Estimated by a model fitted to DFT

With ML-estimated r2SCAN+rVV10, we obtain for Ta(110) on top of SnO₂(101) (remark: this method failed a lab check: a work of adhesion's change between two substrates) a work of separation of 5.03 J/m².

Calculations on hexagonal Ti(0001)/CaCu5-type ThIr₅(0001) with ML-estimated r2SCAN+rVV10 yield a work of separation of 6.8 J/m².

Calculations on bcc V(110)/tetragonal AgGaSe₂(101) with ML-estimated r2SCAN+rVV10 (remark: this method failed a lab check: work of separation) yield a work of separation of 2.53 J/m².

With ML-estimated r2SCAN+rVV10, we obtain for Be(0001) on top of TaN-terminated Ta₂N(112̄1) (remark: this method has passed no lab check, and failed one on pairs that react) a work of separation of 3.67 J/m².